Compound & Method & Remark & Result \\
\hline
CdGeAs$_2$(100) [I-42d] on BaSnO$_3$(110) [Pm-3m], coincidence cell 3 & ML-r2SCAN+rVV10 with HSE06 band edges & - & valence band step from BaSnO$_3$ to CdGeAs$_2$ 2.83 eV \\
SnWO$_4$(100) [Pnna] on Mg$_2$PN$_3$(100) [Cmc2$_1$] & ML-r2SCAN+rVV10 with HSE06 band edges & - & valence band step from Mg$_2$PN$_3$ to SnWO$_4$ -0.43 eV \\
Fm-3m CaF2(111) on R-3c Al2O3(01-12) & ML-r2SCAN+rVV10 with HSE06 band edges & - & valence band step from Al$_2$O$_3$ to CaF$_2$ -2.52 eV \\
RbHoSe$_2$(10-14) [R-3m] on Ba$_5$Nb$_4$O$_{15}$(0001) [P-3m1] & ML-r2SCAN+rVV10 with HSE06 band edges & 4f levels left out & valence band step from Ba$_5$Nb$_4$O$_{15}$ to RbHoSe$_2$ 2.75 eV \\
CsF(100) [Fm-3m] on LiF(100) [Fm-3m] & ML-r2SCAN+rVV10 with HSE06 band edges & - & valence band step from LiF to CsF 1.26 eV \\
SrY$_2$O$_4$(100) [Pnma] on Ca$_5$P$_3$O$_{12}$F(11-20) [P6$_3$/m] & ML-r2SCAN+rVV10 with HSE06 band edges & - & valence band step from Ca$_5$P$_3$O$_{12}$F to SrY$_2$O$_4$ 1.50 eV \\
ThO$_2$(110) [Fm-3m] on La$_2$TiO$_5$(100) [Pnma], coincidence cell 2 & ML-r2SCAN+rVV10 with HSE06 band edges & - & valence band step from La$_2$TiO$_5$ to ThO$_2$ -0.03 eV \\
ZnAl$_2$S$_4$(111) [Fd-3m] on PbSe(111) [Fm-3m] & ML-r2SCAN+rVV10 with HSE06 band edges & - & valence band step from PbSe to ZnAl$_2$S$_4$ -1.41 eV \\